Surrogate-model predictions

Compound	Space group	Case	Theory	Remark	Result
orthorhombic HfO₂	#29	C–Si complex (CHf–SiHf)	estimated HSE06	shallow levels aren't counted	(0/2-) level's depth below the conduction band minimum 1.77 eV
4H-SiC	#186	Al–Co complex (Al_Si–Coᵢ)	estimated HSE06	-	pair binding energy (positive = bound) for Al_Si⁻ + Coᵢ⁰ -> (Al_Si-Coᵢ)⁻ 0.3 eV
Al2O3	C2/m	Br migration by the interstitial mechanism, θ-phase, charge +3	ML-predicted r²SCAN	-	migration barrier 1.07 eV
alpha-GaN	-	Mg–Cr complex (Mg_Ga–Crᵢ)	ML-predicted HSE06	shallow levels aren't counted	(2+/+) level relative to the valence band maximum 1.14 eV